All results below come from a machine-learned surrogate that estimates what the named method would give; none is a calculation or measurement. Some random noise has been added.

With the surrogate r²SCAN+rVV10 functional, the relaxed work of separation (impurity left on the energetically preferred surface) for the Au (111)/Ta-terminated ε-Fe2N-type Ta2N (10-11) boundary decorated with H impurities at 1.4e15 cm⁻² (remark: this method has passed no lab check, and failed one on pairs that react) works out to 1.3 J m-2.
For the relaxed separation work (lower of the values for leaving the impurity on the film or on the substrate) for orthorhombic perovskite-type NaTaO3 (010) covered first with F at an areal density of 7.8 nm^-2 and then with Cu (111) (remark: this method failed a lab check: a work of adhesion's change between two substrates), the surrogate r²SCAN+rVV10 value is 0.9 J m-2.
In this work, the work of separation (relaxed, with the impurity staying on whichever surface gives the lower energy) for the Ni (001)/ZrO2 (100) (polar orthorhombic hafnia type) interface after the addition of an amount of H equivalent to 2/3 ML (remark: not checked against measurements) at the surrogate r²SCAN level is 0.5 J m-2.
For Cr (110) on B-type pentoxide-type Ta2O5 (111) with 10.0 atoms of N per square nanometre between them (remark: this method failed a lab check: a work of adhesion's change between two substrates), we find the surrogate r²SCAN+rVV10 work of separation (relaxed separated slabs minus the joined interface, per unit area, with the impurity on its preferred side) to be about 1.01 J m-2.
[surrogate r²SCAN+rVV10] The relaxed interfacial work of separation for TiN (001) on M′-fergusonite-type YTaO4 (010) with 2.5 atoms of N per square nanometre between them (remark: this method failed a lab check: a work of adhesion's change between two substrates) is about 0.98 J m-2.
For the relaxed work of separation for TiO2 (110) (rutile type) coated with Ga (010), with N at a dose of 1.0e15 cm^-2 at the boundary (remark: this method failed a lab check: a work of adhesion's change between two substrates), the surrogate r²SCAN+rVV10 value is 0.56 J m-2.
Surrogate r²SCAN relaxed separation work (lower of the values for leaving the impurity on the film or on the substrate) for Cu (111) on MoSi-terminated A15-type Mo3Si (001) with 6.3 atoms of H per square nanometre where the two meet (remark: not checked against measurements): 2.22 J m-2.
The surrogate r²SCAN functional places the interfacial work of separation (both surfaces relaxed, impurity retained by the one that binds it more strongly) for Au (111) bonded to CuAl2-type Ta2Si (112) with a sheet density of 9.1e14 C atoms per cm² in between (remark: not checked against measurements) at about 1.3 J m-2.
Our surrogate r²SCAN+rVV10 estimate of the relaxed interfacial work of separation for the Au (111)/TiO2-terminated cubic perovskite-type SrTiO3 (001) boundary decorated with 2.2 H atoms per square nanometre (remark: this method failed a lab check: a work of adhesion's change between two substrates) is about 0.57 J m-2.
Result for a film of Cu3Au (111) on ZrO2 (101) (tetragonal zirconia type) with O at a dose of 4.4e14 cm^-2 at the interface (remark: not checked against measurements), surrogate r²SCAN level, relaxed separation work: 0.7 J m-2.
If surrogate r²SCAN is used for the Pb (001)/calcium hexaboride-type LaB6 (111) interface after the addition of H at 13.4 atoms per nm² (remark: not checked against measurements), the resulting interfacial work of separation (both surfaces relaxed, impurity retained by the one that binds it more strongly) is 0.0 J m-2.
Checked the surrogate r²SCAN+rVV10 relaxed work of adhesion for the interface between Sb (0001) and Sr-terminated cubic perovskite-type SrMoO3 (001) containing a sheet density of 2.4e14 H atoms per cm² (remark: this method has passed no lab check, and failed one on pairs that react) and got 0.7 J m-2.
[surrogate r²SCAN] The work of separation for the Ga (010)-on-FeSi-type CoSi (001) interface carrying 6.3 atoms/nm² of F (remark: not checked against measurements) is 1.5 J m-2.
With the surrogate r²SCAN+rVV10 functional, the work of separation after relaxation for TaN-terminated ε-Fe2N-type Ta2N (11-21) coated with TiN (001), with H at a coverage of 0.58 ML at the boundary (remark: this method has passed no lab check, and failed one on pairs that react) works out to 1.38 J m-2.
Q: What is the surrogate r²SCAN+rVV10 impurity-modified work of separation for the Pt3Sn (111)-on-wolframite-type InTaO4 (010) interface carrying C at a dose of 4.0e14 cm^-2 (remark: this method failed a lab check: a work of adhesion's change between two substrates)? A: 1.41 J m-2.
If surrogate r²SCAN is used for a layer of Sb (0001) on a substrate of MnP-type NiSi (111) with 8.8e14 B atoms per square centimetre sandwiched between them (remark: not checked against measurements), the resulting relaxed work of separation (cost per unit area of detaching the film, with the impurity on the more favourable face) is 0.45 J m-2.
Checked the surrogate r²SCAN separation energy per unit area (after relaxation, impurity kept on the side that minimizes the energy) for Y (0001) in contact with TaN (10-11) (ε-TaN type) across an interface containing 5.0e14 atoms/cm² of F (remark: not checked against measurements) and got about 2.2 J m-2.
Result for the Fe (110)/rock salt-type TiN (001) stack with 5.6 S atoms per square nanometre between the layers (remark: this method has passed no lab check, and failed one on pairs that react), surrogate r²SCAN+rVV10 level, relaxed work of separation (impurity left on the energetically preferred surface): 0.9 J m-2.
